# Estimates from a network trained on simulations for real and hypothetical materials

| compound | theory | remark | result |
|---|---|---|---|
| In0.5625Ga0.4375As/In0.3125Al0.5625Ga0.125Sb on In0.875Al0.125As(001) | ML-HSE06 + SOC | this method failed a lab check | CBO (In0.3125Al0.5625Ga0.125Sb relative to In0.5625Ga0.4375As) 1.18 eV |
| germanium-silicon-antimony-sulfur glass (9 at.% Ge, 13 at.% Si, 52 at.% Sb and 26 at.% S) | ML-hybrid DFT (HSE06) | a learned potential made the glass | estimated gap without tail states 1.53 eV |